| Formula | Symmetry | System | Method | Remark | Result |
|---|---|---|---|---|---|
| Rb₂GeAs₂ | Ibam | - | ML-DFT (r2SCAN) | - | r2SCAN electronic dielectric constant 5.75 |
| Ca2Zr7AlP3 | I-4m2 | (118) surface | ML-DFT (r2SCAN) | - | adsorption energy E_ads of H at the r2SCAN level -1.37 eV |
| Be₃Mg₂Y₂K₄O₁₀ | Cm | - | ML-DFT (r2SCAN) | - | high-frequency relative permittivity 3.06 |
| Ga₀.₂₅In₀.₇₅As/Ga₀.₈₇₅Al₀.₁₂₅As heterostructure grown on InP(001) | - | - | ML-HSE06+SOC | this method failed a lab check | VBO (In₀.₇₅Ga₀.₂₅As − Al₀.₁₂₅Ga₀.₈₇₅As) -0.03 eV |